* LiAcPN<sub>3</sub> (P2/m): ML-r2SCAN hole effective mass along [001] 1.03 m_0
* Th<sub>2</sub>Ir<sub>4</sub>GeAs<sub>3</sub> (P-4m2): ML-r2SCAN absorptive part of the interband relative permittivity at 1.5 eV 17.4
* stannite-type Cu<sub>2</sub>MgSnSe<sub>4</sub>, at 300 K: ML-r2SCAN frequency at 90% cumulative lattice thermal conductivity 65.5 cm-1
* zirconium niobium oxide ZrNb<sub>3</sub>O<sub>6</sub> (R-3): ML-derived from Ansatz (HSE06) and from r²SCAN's bands fitted to HSE06's (with spin-orbit coupling) estimated energy gap including spin-orbit interaction 1.75 eV
* MnGe<sub>3</sub>O<sub>4</sub> (P2<sub>1</sub>/m): ML-r²SCAN+rVV10 elastic tensor component C<sub>44</sub> 25.9 GPa
* CdCoF5 (P63cm): ML-r²SCAN+U splitting between the top valence band and the next same-spin band 0.003 eV
* intermetallic Ti<sub>5</sub>NbAl<sub>6</sub> (Immm): ML-r2SCAN elastic tensor component C<sub>11</sub> 194 GPa
* SrZnSi<sub>7</sub>Ge<sub>2</sub> (C2/m), v<sub>Ge</sub> center, in the growth that favours it most: ML-r²SCAN with HSE06 band edges (remark: further charges may be stable) formation energy E<sub>f</sub> of the defect with charge +1 for a Fermi level at the top of the valence band 2.22 eV
* W2Ir2InCu (P-4m2): ML-r2SCAN E-modulus 218 GPa
* (001) C<sub>14</sub>H<sub>14</sub>INO surface (P2<sub>1</sub>), from the bulk band edges: ML-HSE06 conduction band minimum below the vacuum level 1.78 eV
* intermetallic MgTa<sub>2</sub>Pt<sub>9</sub> (P4/mmm): ML-r2SCAN average acoustic velocity 2.71 km/s
* intermetallic V<sub>2</sub>Ga<sub>3</sub> (C2/m): ML-r2SCAN elastic tensor component C<sub>11</sub> 211 GPa
* Sr<sub>6</sub>Zn<sub>6</sub>Si<sub>2</sub>Sn<sub>3</sub>Pd<sub>16</sub> (P2/m): ML-r2SCAN unscreened intraband plasma energy 3.35 eV
* Ru3In (Pmmn): ML-r2SCAN elastic tensor component C<sub>11</sub> 374 GPa
* C15H20Cl2PRh (P21/m): ML-r2SCAN r²SCAN energy gap without spin-orbit interaction 2.79 eV
* NbPdPo (F-43m): ML-PBEsol magnetic moment 0.023 μB per atom